Surrogate-model predictions

compound	method	ideal work of separation (W_sep) [J m-2]
film of orthorhombic Sr2SnS4(100) on cubic AlSb(110)	ML-estimated r²SCAN+rVV10	0.89